Predictions of a model fitted to DFT for real and hypothetical materials (not first-principles results).

Zn3MgTe4 (P-43m)
functional: ML-r²SCAN+rVV10
bulk modulus B_0: 47.4 GPa

amorphous niobium-tellurium (33 at.% Nb and 67 at.% Te)
functional: ML-r²SCAN with HSE06's shift
remark: a learned potential made the glass; this method failed a lab check
estimated Tauc gap: 1.28 eV

cubic Ir (111)/cubic CdS (110) Schottky contact
functional: ML-r²SCAN+rVV10 with HSE06 band edges
remark: this method failed a lab check
Schottky barrier Φ_n: -0.02 eV

Ir (Fm-3m), dilute W solute
functional: ML-r²SCAN
solution energy E_sol (elemental solute reference): -1.21 eV

amorphous Ge27Si11Te42S20
functional: an ML model of a learned potential
density (d): 4.26 g/cm³

1L PdS2 contacted by Ti3C2Cl2
functional: ML-r²SCAN+rVV10 with HSE06 band edges
remark: this method failed a lab check
Schottky barrier Φ_n: 0.64 eV

K7Rb7LiCa8H31 (C2)
functional: ML-r²SCAN
estimated energy band gap: 3.39 eV

CsSrH2F (P4/mmm)
functional: ML-r²SCAN
hole eff. mass: 0.78 m₀

orthorhombic IrGe (011)/rhombohedral NaBiO3 (0001) Schottky contact
functional: ML-r²SCAN+rVV10 with HSE06 band edges
remark: this method failed a lab check
Schottky barrier Φ_n: -0.63 eV

PbSn0.75Ti0.25O3/Y0.5Bi0.5Al0.25Lu0.75O3 heterojunction (substrate: SrSnO3(001))
functional: an ML model of a dielectric-dependent hybrid + spin-orbit coupling
remark: this method failed a lab check
conduction-band edge of the second layer above that of the first layer: 1.21 eV

(104)-oriented CaLaYAg surface (P4mm)
functional: ML-r²SCAN
WF: 3.05 eV

(40-1)-oriented Ba6Rh2As surface (C2/m)
functional: ML-GGA-PBEsol
specific surface energy: 0.31 J/m2